{"formula": "In0.625Al0.375As/CdS0.75Se0.25 on InP(001)", "xc": "ML-HSE06 with spin–orbit coupling", "remark": "this method failed a lab check", "electron barrier from the first layer into the second [eV]": -0.36}
{"formula": "AlxGa1−xN (x = 0.125)/In0.0625Al0.5Ga0.4375N heterostructure on a (0001) GaN substrate", "xc": "ML-HSE06 with spin–orbit coupling", "remark": "this method failed a lab check", "electron barrier from the first layer into the second [eV]": 0.23}
{"formula": "AlSb/InP heterostructure on a (001) InP substrate", "xc": "ML-HSE06 with spin–orbit coupling", "remark": "this method failed a lab check", "electron barrier from the first layer into the second [eV]": -0.57}
{"formula": "AlAs1−xSbx (x = 0.5625)/Al0.3125Ga0.6875As0.5Sb0.5 heterostructure on a (001) InP substrate", "xc": "ML-HSE06 with spin–orbit coupling", "remark": "this method failed a lab check", "electron barrier from the first layer into the second [eV]": -0.10}
{"formula": "InAs1−xSbx (x = 0.5)/AlxGa1−xSb (x = 0.9375) heterostructure on a (110) AlAs0.0625Sb0.9375 substrate", "xc": "ML-HSE06 with spin–orbit coupling", "remark": "this method failed a lab check", "electron barrier from the first layer into the second [eV]": 1.06}
{"formula": "Cd0.8125Mg0.1875S0.375Se0.625/Zn0.5625Mg0.4375S0.4375Te0.5625 heterostructure on a (001) InAs substrate", "xc": "ML-HSE06 with spin–orbit coupling", "remark": "this method failed a lab check", "electron barrier from the first layer into the second [eV]": 0.92}
{"formula": "AlxGa1−xAs (x = 0.4375)/AlxGa1−xAs (x = 0.9375) heterostructure on a (001) GaAs substrate", "xc": "ML-HSE06 with spin–orbit coupling", "remark": "this method failed a lab check", "electron barrier from the first layer into the second [eV]": -0.24}
{"formula": "AlAs1−xPx (x = 0.75)/Si1−xGex (x = 0.125) heterostructure on a (001) GaSb substrate", "xc": "ML-HSE06 with spin–orbit coupling", "remark": "this method failed a lab check", "electron barrier from the first layer into the second [eV]": -0.46}
{"formula": "In0.625Al0.375As/Zn0.25Cd0.75Se on InP(001)", "xc": "ML-HSE06 with spin–orbit coupling", "remark": "this method failed a lab check", "electron barrier from the first layer into the second [eV]": -0.31}
{"formula": "Si0.6875Ge0.1875Sn0.125/CdxMg1−xS (x = 0.125) heterostructure on a (110) GaAs substrate", "xc": "ML-HSE06 with spin–orbit coupling", "remark": "this method failed a lab check", "electron barrier from the first layer into the second [eV]": 0.49}
{"formula": "CdSe/InAs on InP(001)", "xc": "ML-HSE06 with spin–orbit coupling", "remark": "this method failed a lab check", "electron barrier from the first layer into the second [eV]": -0.15}
{"formula": "In0.1875Al0.125Ga0.6875As0.875Sb0.125/In0.125Al0.3125Ga0.5625As0.875Sb0.125 heterostructure on a (001) GaAs substrate", "xc": "ML-HSE06 with spin–orbit coupling", "remark": "this method failed a lab check", "electron barrier from the first layer into the second [eV]": 0.23}
{"formula": "InxAl1−xAs (x = 0.3125)/MgSe1−xTex (x = 0.0625) heterostructure on a (001) InP substrate", "xc": "ML-HSE06 with spin–orbit coupling", "remark": "this method failed a lab check", "electron barrier from the first layer into the second [eV]": 0.11}
{"formula": "AlxGa1−xN (x = 0.6875)/ZnO heterostructure on a (10−10) ZnO substrate", "xc": "ML-HSE06 with spin–orbit coupling", "remark": "this method failed a lab check", "electron barrier from the first layer into the second [eV]": -0.99}
{"formula": "In0.125Ga0.875As0.4375Sb0.5625/InAs0.5P0.5 on GaAs(001)", "xc": "ML-HSE06 with spin–orbit coupling", "remark": "this method failed a lab check", "electron barrier from the first layer into the second [eV]": -0.45}
{"formula": "MgS/Si1−xGex (x = 0.15625) heterostructure on a (110) Ge substrate", "xc": "ML-HSE06 with spin–orbit coupling", "remark": "this method failed a lab check", "electron barrier from the first layer into the second [eV]": -0.66}
{"formula": "Al0.0625Ga0.9375As0.4375Sb0.5625/In0.0625Al0.3125Ga0.625As0.875P0.125 on InP(001)", "xc": "ML-HSE06 with spin–orbit coupling", "remark": "this method failed a lab check", "electron barrier from the first layer into the second [eV]": -0.04}
{"formula": "In0.0625Al0.875Ga0.0625As/GaP heterostructure on a (001) GaP substrate", "xc": "ML-HSE06 with spin–orbit coupling", "remark": "this method failed a lab check", "electron barrier from the first layer into the second [eV]": 0.47}
{"formula": "Si1−xGex (x = 0.1875)/Si1−xGex (x = 0.21875) heterostructure on a (001) Si0.6875Ge0.3125 substrate", "xc": "ML-HSE06 with spin–orbit coupling", "remark": "this method failed a lab check", "electron barrier from the first layer into the second [eV]": 0.03}
{"formula": "AlP/InxAl1−xAs (x = 0.8125) heterostructure on a (001) Al0.5625Ga0.4375Sb substrate", "xc": "ML-HSE06 with spin–orbit coupling", "remark": "this method failed a lab check", "electron barrier from the first layer into the second [eV]": -0.20}
{"formula": "GaSb/Al0.25Ga0.75As0.125Sb0.875 on GaSb(110)", "xc": "ML-HSE06 with spin–orbit coupling", "remark": "this method failed a lab check", "electron barrier from the first layer into the second [eV]": 0.01}
{"formula": "GaAs1−xSbx (x = 0.5)/AlxGa1−xSb (x = 0.375) heterostructure on a (001) AlSb substrate", "xc": "ML-HSE06 with spin–orbit coupling", "remark": "this method failed a lab check", "electron barrier from the first layer into the second [eV]": 0.78}
{"formula": "GaAs/MgS1−xSex (x = 0.875) heterostructure on a (110) Hg0.5Cd0.5S substrate", "xc": "ML-HSE06 with spin–orbit coupling", "remark": "this method failed a lab check", "electron barrier from the first layer into the second [eV]": 0.93}
{"formula": "In0.4375Al0.5625As0.25P0.75/Al0.5Ga0.5As0.8125P0.1875 heterostructure on a (110) InP substrate", "xc": "ML-HSE06 with spin–orbit coupling", "remark": "this method failed a lab check", "electron barrier from the first layer into the second [eV]": -0.09}
{"formula": "In0.1875Ga0.8125P0.1875Sb0.8125/GaSb heterostructure on a (001) InAs substrate", "xc": "ML-HSE06 with spin–orbit coupling", "remark": "this method failed a lab check", "electron barrier from the first layer into the second [eV]": 0.22}
{"formula": "ZnS1−xTex (x = 0.5)/Hg0.6875Cd0.1875Mg0.125S0.875Se0.125 heterostructure on a (001) Zn0.625Cd0.375Se substrate", "xc": "ML-HSE06 with spin–orbit coupling", "remark": "this method failed a lab check", "electron barrier from the first layer into the second [eV]": -1.58}
{"formula": "Si1−xGex (x = 0.75)/GaAs heterostructure on a (001) In0.875Ga0.125P substrate", "xc": "ML-HSE06 with spin–orbit coupling", "remark": "this method failed a lab check", "electron barrier from the first layer into the second [eV]": 0.05}
{"formula": "InxAl1−xAs (x = 0.5)/In0.3125Al0.6875As0.875Sb0.125 heterostructure on a (001) InP substrate", "xc": "ML-HSE06 with spin–orbit coupling", "remark": "this method failed a lab check", "electron barrier from the first layer into the second [eV]": 0.24}
{"formula": "Si1−xGex (x = 0.59375)/InxAl1−xAs (x = 0.25) heterostructure on a (110) ZnS0.75Te0.25 substrate", "xc": "ML-HSE06 with spin–orbit coupling", "remark": "this method failed a lab check", "electron barrier from the first layer into the second [eV]": -0.07}
{"formula": "In0.4375Al0.5625As0.625Sb0.375/AlxGa1−xSb (x = 0.75) heterostructure on a (001) Al0.9375Ga0.0625Sb substrate", "xc": "ML-HSE06 with spin–orbit coupling", "remark": "this method failed a lab check", "electron barrier from the first layer into the second [eV]": 0.63}
{"formula": "InxGa1−xAs (x = 0.875)/AlxGa1−xSb (x = 0.9375) heterostructure on a (001) GaSb substrate", "xc": "ML-HSE06 with spin–orbit coupling", "remark": "this method failed a lab check", "electron barrier from the first layer into the second [eV]": 1.40}
{"formula": "CdS/In0.25Al0.25Ga0.5As0.5625Sb0.4375 on Cd0.625Mg0.375S(110)", "xc": "ML-HSE06 with spin–orbit coupling", "remark": "this method failed a lab check", "electron barrier from the first layer into the second [eV]": 0.66}